Estimates, from a fitted model

For each compound: ML-estimated enthalpy of formation ΔH_f [eV/atom]; ML-estimated volume per atom [Å^3]
UPbO4 is -2.7, 15.38
UWO6 (P21/c, No. 14) is -2.7, 15.83
UZnO4 is -2.8, 12.89
YUO4 is -3.8, 13.25
Nb2Np is -0.03, 20.3
Th3As2 is -1.2, 26.4
YNp6ClO16 is -3.4, 14.25
LuU13 is -0.04, 21.5
Hg3Po2Br3Cl4 is -0.64, 30.3
Np2S3 is -2.0, 22.2
Np2S5 is -1.5, 20.9
U3Cs2Se10 (P-1) is -1.3, 30.5
Y2.99Th0.01Fe5O12 (Ia-3d, No. 230) is -2.6, 11.85
ThCl is -1.7, 25.8
ThMo5 is 0.01, 18.00
Pu3In is -0.44, 25.9
Th5Ge3 (P63/mcm, No. 193) is -0.78, 27.1
Cs2KPuBr6 is -2.1, 40.3
Li2U3Co2Si9 is -0.50, 16.21
Br0.8Cl3.2Pa is -2.1, 27.4
U6Ir7 (R-3m) is -0.66, 19.74
Sm2.96Th0.04Fe5O12 is -2.6, 12.26
UZrO4 is -3.7, 12.89
SrPuO3 is -3.4, 15.48